Estimates for ideal, clean interfaces

| compound | theory | remark | work of separation [J/m²] |
|---|---|---|---|
| TaIr3(110) deposited on ScGe(001) | ML-estimated r2SCAN+rVV10 | - | 4.5 |
| tetragonal MoO2(001) deposited on Ta2Ni(101) | ML-estimated r2SCAN+rVV10 | - | 4 |
| Mo3Si(111) deposited on K2Te(111) | ML-estimated r2SCAN+rVV10 | this method failed a lab check: work of separation | 0.8 |
| Pm-3m FeNi3(110) on Fm-3m Co2FeAl(111) | ML-estimated r2SCAN+rVV10 | - | 5.3 |
| NbIr(100) deposited on ZrOS(100) | ML-estimated r2SCAN+rVV10 | this method failed a lab check: work of separation | 2.8 |
| Pd(110) deposited on Er2O2Se(0001) | ML-estimated r2SCAN+rVV10 | this method failed a lab check: work of separation | 1.5 |
| InAs(110) deposited on BaMg2Bi2(0001) | ML-estimated r2SCAN+rVV10 | - | 0.7 |
| NbIr(101) deposited on PdCoO2(01-15) | ML-estimated r2SCAN+rVV10 | - | 3.6 |
| Fm-3m LaSe(100) on Pnnm CaCl2(010) | ML-estimated r2SCAN+rVV10 | this method failed a lab check: work of separation | 0.4 |
| Zn2SnO4(001) [spinel (100)] deposited on PbS(100) | ML-estimated r2SCAN+rVV10 | - | 1.2 |
| TaN(10-10) (P-6m2) deposited on TaB(111) | ML-estimated r2SCAN+rVV10 | - | 3.1 |
| NiAl(110) deposited on trigonal La2O3(01-11) | ML-estimated r2SCAN+rVV10 | this method failed a lab check: work of separation | 1 |
| Cu6Sn5(001) deposited on SrPd2(100) | ML-estimated r2SCAN+rVV10 | - | 2.3 |
| Os(0001) bonded to anti-rutile-type Ti2N(111) | ML-estimated r2SCAN+rVV10 | this method has passed no lab check, and failed one on pairs that react | 4.2 |
| Zr5Ge3(10-10) deposited on Al(111) | ML-estimated r2SCAN+rVV10 | - | 3.2 |
| P6/mmm YSi2(10-10) on Fd-3m ZnCr2O4(100) | ML-estimated r2SCAN+rVV10 | this method failed a lab check: work of separation | 2.1 |
| HfSi2(010) deposited on LuNbO4(010) | ML-estimated r2SCAN+rVV10 | this method failed a lab check: work of separation | 2 |
| WSe2(0001) deposited on RbAgO(110) | ML-estimated r2SCAN+rVV10 | - | 0.4 |
| ScSe(100) deposited on ZrRu(111) | ML-estimated r2SCAN+rVV10 | - | 2.8 |
| Pm-3m PrCd(110) on Fm-3m TaN(100) | ML-estimated r2SCAN+rVV10 | - | 1.9 |
| P63/mmc Cr2AlC(0001) on Fm-3m HoN(100) | ML-estimated r2SCAN+rVV10 | this method failed a lab check: work of separation | 2.9 |
| R-3m B6As(10-11) on Fm-3m Li2Se(110) | ML-estimated r2SCAN+rVV10 | - | 1.2 |
| Im-3m W(110) on P-6m2 TaN(10-11) | ML-estimated r2SCAN+rVV10 | - | 4.7 |
| TiTc(110) deposited on Ti2O(10-10) | ML-estimated r2SCAN+rVV10 | - | 4.8 |